Machine-learning estimates, not calculations

tetragonal CoPt(001) deposited on AuCu3-type TmIn3(110) | estimated r2SCAN+rVV10 | ideal work of separation (W_sep) 3.27 J m-2
tetragonal TaMoN(001) deposited on tetragonal HfSiS(001) | estimated r2SCAN+rVV10 | ideal work of separation (W_sep) 1 J m-2
Cmcm BaPd(111) on R-3m PtCoO2(01-12) | estimated r2SCAN+rVV10 | ideal work of separation (W_sep) 1.71 J m-2
hexagonal Mg(0001) deposited on hcp Tl(10-11) | estimated r2SCAN+rVV10 | ideal work of separation (W_sep) 0.98 J m-2
α-Pt2Si(112) deposited on tetragonal BaTiO3(110) | estimated r2SCAN+rVV10 (remark: this method failed a lab check: work of separation) | ideal work of separation (W_sep) 1.38 J m-2
CdF2(111) (fluorite structure)/CuPd(110) interface | estimated r2SCAN+rVV10 (remark: this method failed a lab check: a work of adhesion's change between two substrates) | separation work 0.83 J m-2
antifluorite Be2C(111) deposited on tetragonal Cu2CdSiTe4(103) | estimated r2SCAN+rVV10 | ideal work of separation (W_sep) 0.58 J m-2
tetragonal Hf3Ge2(111) deposited on tetragonal ZnGeP2(110) | estimated r2SCAN+rVV10 (remark: this method failed a lab check: work of separation) | ideal work of separation (W_sep) 2.84 J m-2